A fitted model's guesses for possibly hypothetical materials.

crystal  symmetry  theory  electrical resistivity times electron MFP [×10⁻¹⁶ Ω m²]
LaHf2Sn  Cmcm  ML-r2SCAN meta-GGA  37.9
Ag2 La1 Zr9  P4/mmm, no. 123  ML-r2SCAN meta-GGA  18.3
In1 Sc2 Zr2  P4/mbm, no. 127  ML-r2SCAN meta-GGA  22.5
Cu1 Pd5 Zn1  P4/mmm, no. 123  ML-r2SCAN meta-GGA  9.1
Ba1 Ca1 La2 Ru1  P4/mmm, no. 123  ML-r2SCAN meta-GGA  27.8
Al3 Mn1 Os1  I4mm, no. 107  ML-r2SCAN meta-GGA  25.1
Ge6 Hf5 Pd4  Immm, no. 71  ML-r2SCAN meta-GGA  33.7
Cu6 Pd2 Pt1  C2/m, no. 12  ML-r2SCAN meta-GGA  11.7
Ag4 Ba2 In1 Pd3  P$\bar{4}$m2, no. 115  ML-r2SCAN meta-GGA  22.0
Fe1 In1 V6  P$\bar{3}$m1, no. 164  ML-r2SCAN meta-GGA  19.6
Al3 Fe4 Mg1 Ru1 Zn6  P4mm, no. 99  ML-r2SCAN meta-GGA  21.4
Cu6 Ir3 O15 Se8 V8  I$\bar{4}$2m, no. 121  ML-r2SCAN meta-GGA  62.8
Ru1 Sb1 V1  Pnma, no. 62  ML-r2SCAN meta-GGA  60.5
Al1 Cr2 S4  Fd$\bar{3}$m, no. 227  ML-r2SCAN meta-GGA  28.5
Ta2FeGa4  Amm2  ML-r2SCAN meta-GGA  33.4
Ba1 Mo1 P2 Ru1  I$\bar{4}$m2, no. 119  ML-r2SCAN meta-GGA  20.3
Sc4Ba3Ge  P4/mmm  ML-r2SCAN meta-GGA  44.5
Hf3 S6 V1  R$\bar{3}$, no. 148  ML-r2SCAN meta-GGA  35.4
Au3 Ge1 Mg1  P$\bar{1}$, no. 2  ML-r2SCAN meta-GGA  16.0
Sc6HfTe2  P-62m  ML-r²SCAN+rVV10  31.8
La3Pd2Ru9  Immm  ML-r2SCAN meta-GGA  16.0
Ag2 Al1 Ca1  R$\bar{3}$m, no. 166  ML-r2SCAN meta-GGA  11.5
Ca1 Mn1 N4 Ta2  Cmcm, no. 63  ML-r2SCAN meta-GGA  133
CaTaP  P63mc  ML-r2SCAN meta-GGA  31.3